Read every value below as a machine-learned estimate of what the stated method would give, not as a calculation or measurement. Some random noise has been added.

Q: What is the ML-estimated r²SCAN interfacial work of separation (both surfaces relaxed, impurity retained by the one that binds it more strongly) for the interface between nickel(111) and rutile-type titanium dioxide (101) containing 8.0 atoms/nm² of zirconium (remark: not checked against measurements)? A: 2.9 J/m^2.
Property: binding energy (> 0 is attractive) for neutral pair from neutral constituents; system: a complex of a selenium-site vacancy and a hydrogen interstitial defect in cubic ZnSe; ML-estimated HSE value: 3.2 eV.
The table lists the ML-estimated HSE binding energy (positive if they attract) (between neutral defects) for a substitutional S impurity complexed with a substitutional Li impurity in diamond cubic Si (Fd-3m) as 3.3 eV.
Modelling the defect in α-Ge made by adding the tantalum interstitial to a monovacancy with four In substituted in its first shell with ML-estimated HSE, one finds that the capture energy (drop in energy on adding one neutral interstitial to the neutral cluster) is about 1.4 eV.
For the binding energy for neutral defects (positive means attraction) for the C–vacancy complex (C_{i}–Va_{O}) in cuprite Cu2O, the ML-estimated HSE value is 1.73 eV.
The minimum segregation energy (interface minus semiconductor interior, at the most favourable site) obtained with ML-estimated r²SCAN for an interface between calcium monosilicide and silicon(110) containing the cobalt interstitial (remark: an idealized interface) is -1.47 eV.
Density functional theory with ML-estimated HSE puts the binding energy Eb (> 0 is attractive) for neutral pair from neutral constituents for interstitial Mo next to interstitial Pd in alpha-SnO (P4/nmm) at 1.2 eV.
If you need the trap binding energy (last interstitial only, all species neutral, positive if trapped) for Si containing interstitial platinum attached to a vacancy whose nearest neighbours include three S, ML-estimated HSE gives 1.9 eV.
Modelling C_{Ge}–La_{Ge} in diamond-cubic Ge with ML-estimated HSE, one finds that the binding energy (positive if they attract) (between neutral defects) is about 1.6 eV.
The table lists the ML-estimated HSE total neutral-cluster binding energy for a vacancy with three Al and one Se on neighbouring lattice sites in diamond-cubic Ge (Fd-3m) as 3.6 eV.
For the binding energy (positive if they attract) (between neutral defects) of B on Ge's site next to interstitial Ta in diamond-cubic Ge (Fd-3m), ML-estimated HSE yields 1.3 eV.
The value we adopt for the ML-estimated HSE interstitial binding energy (relative to the existing neutral cluster and a distant neutral interstitial, positive if bound) of the complex formed when an extra hydrogen atom between lattice sites joins the N3V cluster in Si is 3.1 eV.
The ML-estimated HSE number for the binding energy of the complex (neutral pair from neutral constituents, positive means attraction) of the Zr_i–Li_i complex in ZnGaInO4 (P2/m, #10, an ordered alloy) is about 0.1 eV.
For the sodium interstitial at the SiGe(110) face beneath a layer of Ti5Ge3 (remark: an idealized interface), the segregation energy (minimum dopant energy over interface sites minus its energy within the semiconductor) expected from ML-estimated r²SCAN is -0.9 eV.
The ML-estimated r²SCAN segregation energy (energy change on moving the dopant from inside the semiconductor to its most stable interface site) for an interstitial iron atom where tantalum (bcc) meets silicon(110) (remark: an idealized interface) is -2.9 eV.
Within ML-estimated HSE, the binding energy (positive if they attract) (between neutral defects) for a Pd–Ta defect pair (Pd(i)–Ta(i)) in zinc-blende Si0.5Ge0.5 (F-43m, ordered alloy) comes to 1.35 eV.
